# Output of a DFT surrogate for known or invented materials

With ML-r2SCAN with HSE06 band edges, we obtain for the ScCo–Si(111) interface (remark: this method failed a lab check) an electron barrier of 0.2 eV.

With ML-r2SCAN with HSE06 band edges, we obtain for the α-FeSi2–3C-SiC(110) interface (remark: this method failed a lab check) an electron barrier of 0.5 eV.

With ML-r2SCAN with HSE06 band edges, we obtain for the Ti2Cu3–GaN(0001) interface (remark: this method failed a lab check) an electron barrier of 0.6 eV.

Calculations on the IrSn2–AlSb(110) interface with ML-r2SCAN with HSE06 band edges (remark: this method failed a lab check) yield an electron barrier of 1.0 eV.

With ML-r2SCAN with HSE06 band edges, we obtain for the Pt2Ga3–Si(001) interface, with Au segregation (remark: this method failed a lab check) an electron barrier of 0.7 eV.

With ML-r2SCAN with HSE06 band edges, we obtain for the ZrPd3–H-terminated diamond(110) interface (remark: this method failed a lab check) an electron barrier of 4.8 eV.

Calculations on the MoIr3–GaAs(110) interface with ML-r2SCAN with HSE06 band edges (remark: this method failed a lab check) yield an electron barrier of 0.4 eV.

With ML-r2SCAN with HSE06 band edges, we obtain for the HfPt3–diamond(001) interface (remark: this method failed a lab check) an electron barrier of 4.4 eV.

Calculations on the Ni3B–CdSe(0001) interface with ML-r2SCAN with HSE06 band edges (remark: this method failed a lab check) yield an electron barrier of -0.2 eV.

With ML-r2SCAN with HSE06 band edges, we obtain for HfGa3 on ZnO(000-1) (remark: this method failed a lab check) an electron barrier of 0.1 eV.

Calculations on ScSe on Ge(111) with ML-r2SCAN with HSE06 band edges (remark: this method failed a lab check) yield an electron barrier of 0.6 eV.

Calculations on the TiRh3–ZnS(110) interface with ML-r2SCAN with HSE06 band edges (remark: this method failed a lab check) yield an electron barrier of 1.3 eV.

With ML-r2SCAN with HSE06 band edges, we obtain for the VNi3–AlGaN2(0001) interface (remark: this method failed a lab check) an electron barrier of 1.6 eV.

With ML-r2SCAN with HSE06 band edges, we obtain for the Hf2Si–H-terminated diamond(111) interface (remark: this method failed a lab check) an electron barrier of 4.7 eV.

With ML-r2SCAN with HSE06 band edges, we obtain for the ZrMo2–AlAs(110) interface (remark: this method failed a lab check) an electron barrier of 0.6 eV.

Calculations on La5Si3 on AlN(000-1) with ML-r2SCAN with HSE06 band edges (remark: this method failed a lab check) yield an electron barrier of 2.8 eV.